ML-r²SCAN+rVV10 gives the (0 1 1) facet of ordered SnSe<sub>0.25</sub>S<sub>0.75</sub> (Pm) a surface energy of 0.4 J/m².

ML-DFT (r2SCAN) predicts that a neutral Mg vacancy in Mg3Al5Si3N12 (I-42d) (Mg-rich) has a formation energy of 5.9 eV.

ML-hybrid DFT (HSE06) gives C7H6AgN5 (P21/c) a predicted band gap of 4.0 eV.

ML-DFT (r2SCAN) gives the (0 0 1) facet of GeH<sub>4</sub>K<sub>2</sub> (Pnma) an ionization potential of 3.9 eV.

ML-DFT (r2SCAN) gives the (0 1 3) facet of B<sub>3</sub>Mn<sub>4</sub> (Pnma) a work function of 4.5 eV.

ML-DFT (r2SCAN) gives SiO<sub>2</sub>/HfO<sub>2</sub> (amorphous, dipole layer: Tb oxide, cation dose: 3.6×10¹⁴/cm²) (remark: a learned potential made the glass; this method failed a lab check; the HfO2 is largely crystalline) a threshold shift of -0.41 V.

ML-DFT (r2SCAN) gives largely disordered La<sub>3</sub>Mg in contact with a-HfO<sub>2</sub> (remark: a learned potential made the glass; this method failed a lab check) an effective work function of 3.3 eV.

ML-r²SCAN+rVV10 with HSE06 band edges gives a film of Pb (111) on SrMoO<sub>4</sub> (112) an electron barrier of 1.0 eV.

ML-r²SCAN+rVV10 gives amorphous Ge37Si9Te54 (remark: a learned potential made the glass) a Young's modulus of 26 GPa.

ML-DFT (r2SCAN) gives orthorhombic Ge3 Ni1 Tb1 (Cmmm) (remark: 4f levels left out) a predicted band gap of 0.0 eV.

ML-DFT (r2SCAN) predicts that Ba<sub>3</sub>HfIr<sub>2</sub>O<sub>9</sub> (P6<sub>3</sub>/mmc) (for T = 300 K) has an isotopically pure lattice thermal conductivity of 5 W/(m K).

ML-r²SCAN+rVV10 with HSE06 band edges gives Fm-3m SnF<sub>3</sub> (110)/P4/nmm TmOI (001) (remark: 4f levels left out) a valence offset (film less substrate) of -1.4 eV.

ML-BEEF-vdW, on RPBE's structures predicts that the (100) surface of Mo5GaB2 (I4/mcm) has an adsorption energy of CO by BEEF-vdW of -2.2 eV.

ML-HSE06+SOC gives the AlAs<sub>0.25</sub>P<sub>0.75</sub>/Hg<sub>0.0625</sub>Zn<sub>0.9375</sub>Se<sub>0.9375</sub>Te<sub>0.0625</sub> interface on GaP(001) (remark: this method failed a lab check) an electron barrier from the first layer into the second of 0.3 eV.

ML-DFT (r2SCAN) predicts that a neutral O vacancy in Ba2CoIr3O12 (C2/m) (O-rich) has a formation energy of 0.8 eV.

ML-DFT (r2SCAN) gives InGaAs<sub>2</sub> (001) contacted by Mg<sub>2</sub>Er an interface energy of -1.3 J/m².

ML-DFT (r2SCAN) gives non-crystalline Hf-doped SiO<sub>2</sub> (3 cation % Hf) (remark: a learned potential made the glass) a static dielectric constant of 3.9.

ML-DFT (r2SCAN) predicts that non-crystalline Ta-B-Te (29 at.% B and 11 at.% Te, balance Ta) (remark: a learned potential made the glass) has a density of 13.5 g/cm³.

ML-DFT (r2SCAN) gives largely disordered Zr<sub>3</sub>Ni in contact with a-Al<sub>2</sub>O<sub>3</sub>, with 4.5 O/nm² at the interface (remark: a learned potential made the glass) a unrelaxed work of separation of 3.2 J/m².

ML-hybrid DFT (HSE06) gives Sc<sub>2</sub>SeTe<sub>2</sub> (Immm) an electronic permittivity of 10.

ML-hybrid DFT (HSE06) predicts that dicalcium magnesium disilicate (P2<sub>1</sub>/c) has a predicted band gap of 6.4 eV.

ML-HSEsol gives Hg<sub>3</sub>Mg<sub>2</sub>SeTe<sub>4</sub> (I-42m) a formation energy of -0.6 eV per atom.

ML-r²SCAN with hybrid band edges predicts that amorphous Sr0.6Si0.4O1.02N0.25 on 4H-SiC (remark: a learned potential made the glass; this method failed a lab check) has an electron barrier of 0.7 eV.

an ML model of a dielectric-dependent hybrid+SOC predicts that the NaSbO<sub>3</sub>/K<sub>0.5</sub>Na<sub>0.5</sub>NbO<sub>3</sub> interface on SrTiO<sub>3</sub>(001) (remark: this method failed a lab check) has an electron barrier from the first layer into the second of 0.5 eV.